| formula | symmetry | functional | valence-band spin-splitting energy [meV] |
|---|---|---|---|
| InC3NH4I | No. 2 | ML-r2SCAN + SOC | 0.00 |
| Ca5Y2Al2ZrO13 | No. 2 | ML-r2SCAN + SOC | 0.00 |
| holmium oxychloride | No. 129 | ML-r2SCAN + SOC | 0.00 |
| Zr2NiRuBi2 | I-42d | ML-r2SCAN + SOC | 0.02 |
| SnFe2O3H2 | No. 157 | ML-r2SCAN + SOC | 3.57 |
| Pb24H42As2F2Pd | No. 2 | ML-r2SCAN + SOC | 0.00 |
| K3In(ClO3)6 | No. 9 | ML-r2SCAN + SOC | 0.23 |
| MgCdSe2 | Pm | ML-r2SCAN + SOC | 0.09 |
| lithium scandium fluoride Li2ScF5 | No. 63 | ML-r2SCAN + SOC | 0.00 |
| sodium gallium aluminum oxide Na2GaAlO4 | No. 164 | ML-r2SCAN + SOC | 0.00 |
| MgAl2SiN4 | No. 31 | ML-r2SCAN + SOC | 0.03 |
| Ba2InNbO6 | R-3m | ML-r2SCAN + SOC | 0.00 |
| LaCuTeS | No. 14 | ML-r2SCAN + SOC | 0.00 |
| strontium magnesium disilicate | No. 14 | ML-r2SCAN + SOC | 0.00 |
| NaVOBr4 | C2 | ML-r2SCAN + SOC | 18.14 |
| CaGe(VO4)2 | No. 156 | ML-r2SCAN + SOC | 0.00 |
| Ca2AlNbO6 | Fm-3m | ML-r2SCAN + SOC | 0.00 |
| barium strontium silver sulfide BaSrAg4S4 | No. 164 | ML-r2SCAN + SOC | 0.00 |
| rubidium copper sulfide RbCuS | No. 62 | ML-r2SCAN + SOC | 0.00 |
| rubidium difluorophosphate | No. 62 | ML-r2SCAN + SOC | 0.00 |
| Cs2Zn(N3)4 | Pca21 | ML-r2SCAN + SOC | 0.06 |
| Na2LaBiAs8S10 | No. 33 | ML-r2SCAN + SOC | 1.05 |
| lithium uranium oxide Li4UO5 | No. 87 | ML-r2SCAN + SOC | 0.00 |
| strontium peroxide | No. 15 | ML-r2SCAN + SOC | 0.00 |